Values estimated by a neural network for known or invented materials

At the ML-HSE06 level, PtPd6Ni (space group P4/mmm, No. 123) shows an estimated electronic band gap of 0.00 eV.

According to ML-HSE06, TaNiGeBiO7 (space group C2/m, No. 12) has an estimated electronic band gap of 3.96 eV.

According to ML-HSE06, MnTeO2 (space group Cmm2, No. 35) has an estimated electronic band gap of 0.46 eV.

At the ML-HSE06 level, CdFr2I2F2 (space group I4/mmm, No. 139) shows an estimated electronic band gap of 3.66 eV.

At the ML-HSE06 level, MgSi2B2O8 (space group P2/c, No. 13) shows an estimated electronic band gap of 7.88 eV.

At the ML-HSE06 level, Co14PuK10Fr2O27 (space group P-6, No. 174) shows an estimated electronic band gap of 2.08 eV.

According to ML-HSE06, Be3Se2S (space group Cmc21) has an estimated electronic band gap of 4.18 eV.

According to ML-HSE06, Mg2CaBaC2 (space group R-3m, No. 166) has an estimated electronic band gap of 0.00 eV.

According to ML-HSE06, Bi12Sr4Ba4O25 (space group Cmm2, No. 35) has an estimated electronic band gap of 1.60 eV.

According to ML-G0W0 with spin-orbit coupling, Cs4Sc3Zn4GaTe12 (space group C2221) has an estimated electronic band gap of 2.08 eV.

According to ML-HSE06, MnAgVSe3 (space group Cmcm) has an estimated electronic band gap of 0.50 eV.

At the ML-HSE06 level, C3H12BiCl3N6O3 (space group Cc) shows an estimated electronic band gap of 5.09 eV.

According to ML-HSE06, TiSc2La3S6 (space group C2/m, No. 12) has an estimated electronic band gap of 0.00 eV.

According to ML-HSE06, In4Sb4Se3S (space group P321) has an estimated electronic band gap of 0.97 eV.

According to ML-HSE06, TlWO2(HSeO3)(SeO3) (space group P21) has an estimated electronic band gap of 4.28 eV.

At the ML-HSE06 level, BiMn2Te6V (space group Pnma, No. 62) shows an estimated electronic band gap of 0.00 eV.

According to ML-HSE06, Zr6Mn9Te5O40 (space group Pna21) has an estimated electronic band gap of 2.31 eV.

According to ML-GW (G0W0@r²SCAN), MgBa3Ge2 (space group Ibam, No. 72) has an estimated electronic band gap of 0.49 eV.

At the ML-HSE06 level, Ga2RbKH8 (space group P-4c2, No. 116) shows an estimated electronic band gap of 6.01 eV.

According to ML-HSE06, ordered Sr0.5Ca0.5As (space group Fmm2, No. 42) has an estimated electronic band gap of 0.44 eV.

At the ML-HSE06 level, Au2MgF8 (space group P4/mcc, No. 124) shows an estimated electronic band gap of 4.08 eV.

At the ML-HSE06 level, KCdCrCl6 (space group P-31c) shows an estimated electronic band gap of 4.21 eV.

According to ML-HSE06, Si3Nb4O16 (space group I-43m, No. 217) has an estimated electronic band gap of 4.58 eV.

At the ML-HSE06 level, IrLi4O4 (space group P2/c, No. 13) shows an estimated electronic band gap of 1.75 eV.

At the ML-HSE06 level, Sc9Bi2Pb4N6 (space group Pmm2) shows an estimated electronic band gap of 0.00 eV.

According to ML-HSEsol, In4HgSb4Te (space group R3m, No. 160) has an estimated electronic band gap of 0.19 eV.

According to ML-HSE06, RuBiSnLaO6 (space group Pnma, No. 62) has an estimated electronic band gap of 1.52 eV.

According to ML-DD-r²SCANH with spin-orbit coupling, Sn3Cd2O8 (space group C2/m, No. 12) has an estimated electronic band gap of 4.04 eV.

At the ML-HSE06 level, In7Pd5Ca (space group Imm2, No. 44) shows an estimated electronic band gap of 0.00 eV.

At the ML-HSE06 level, VBi15Ba8O48 (space group P312, No. 149) shows an estimated electronic band gap of 2.69 eV.

According to ML-HSE06, La3Zn3Fe2Cu2SO16 (space group P-1) has an estimated electronic band gap of 1.56 eV.

At the ML-HSE06 level, Cs3Gd16SnH12Cl32 (space group P1) shows an estimated electronic band gap of 0.87 eV.